These notes report only estimates from a machine-learned model of what the named methods would give, not calculations or measurements. Some random noise has been added.

In the ML-estimated HSE06 description of orthorhombic Si2N2O with an interstitial H atom sitting right next to a single Sb atom replacing Si, the association energy (energy released on pairing, with all species neutral) is about 1.6 eV.
According to ML-estimated HSE06, the pairing energy (isolated neutral defects minus neutral pair, positive if bound) for a pair of adjacent defects in zinc-blende ZnS comprising a single Ba atom replacing Zn and an interstitial Li atom equals 1.30 eV.
Within ML-estimated r2SCAN, the segregation energy (energy change on moving the dopant from inside the semiconductor to its most stable interface site) for interstitial Co sitting between the Na film and the Si(001) surface (remark: an idealized interface) comes to about -1.5 eV.
System: the complex formed when one Cr atom in an interstitial position joins a vacant site bordered by four P in substitutional positions in Ge; functional: ML-estimated HSE06; interstitial trapping energy (energy before capture minus energy after, neutral charge states throughout): about 3.58 eV.
The ML-estimated r2SCAN relaxed work of separation for the Ag(111)/rock salt-type ZrN(001) interface after the addition of Mn impurities at 9.5e14 cm⁻² (remark: not checked against measurements) is about 2.6 J/m2.
Note on Pt on the Ge sublattice adjacent to Pd at an interstitial site in SiGe, ordered as zinc blende (the real alloy is random): complex binding energy (sum of the two neutral formation energies minus that of the neutral pair) with ML-estimated HSE06 is 1.42 eV.
If you need the work of separation (relaxed, with the impurity staying on whichever surface gives the lower energy) for the Ag(001)/CaF2(111) (fluorite structure) interface with C at a coverage of 3/4 ML (remark: not checked against measurements), ML-estimated r2SCAN gives 0.0 J/m2.
